LuWO4 (space group P2/c), at 300 K
functional: ML-r2SCAN+U
lattice thermal conductivity (c): 7.2 W/(m K)

Y4N2S3 (space group C2/c), at 300 K
functional: ML-r2SCAN
lattice thermal conductivity (c): 4.9 W/(m K)

Ba2IBrF2 (space group Cm), T = 300 K
functional: ML-r2SCAN+rVV10
lattice thermal conductivity (c): 1.33 W/(m K)

Mg9MnGa18SiAs27 (space group Pnma), at 300 K
functional: ML-r2SCAN
lattice thermal conductivity (c): 7.4 W/(m K)

NiMoO3 (space group P-1), T = 300 K
functional: ML-r2SCAN+U
lattice thermal conductivity (c): 9.8 W/(m K)

ZnAs2S6 (space group C2/c), at 300 K
functional: ML-r2SCAN
lattice thermal conductivity (c): 1.68 W/(m K)

Ho4Mg3Hg3Te6Se6 (space group P-1), T = 300 K
functional: ML-r2SCAN+rVV10
lattice thermal conductivity (c): 0.59 W/(m K)

Se2Ag2SbP (space group P-6m2), T = 300 K
functional: ML-r2SCAN+rVV10
lattice thermal conductivity (c): 0.43 W/(m K)

CrBSb2O6 (space group Cmmm), at 300 K
functional: ML-r2SCAN+U+rVV10
lattice thermal conductivity (c): 7.2 W/(m K)

Hf2TiO5 (space group P-1), T = 300 K
functional: ML-r2SCAN+U
lattice thermal conductivity (c): 8.5 W/(m K)

Ba3SrCa4F16 (space group Cm), T = 300 K
functional: ML-r2SCAN
lattice thermal conductivity (c): 1.39 W/(m K)

Ba2GeTe5 (space group Cm), T = 300 K
functional: ML-r2SCAN+rVV10
lattice thermal conductivity (c): 0.354 W/(m K)

NaEr(PO4)F (space group C2/m), T = 300 K
functional: ML-r2SCAN
lattice thermal conductivity (c): 1.99 W/(m K)

Ga7S10 (space group R32), at 300 K
functional: ML-r2SCAN+rVV10
lattice thermal conductivity (c): 5.8 W/(m K)

LaScTeO6 (space group P-31c), T = 300 K
functional: ML-r2SCAN
lattice thermal conductivity (c): 5.0 W/(m K)

Cs3Nd(PO4)2 (space group P-6m2), T = 300 K
functional: ML-r2SCAN
lattice thermal conductivity (c): 0.91 W/(m K)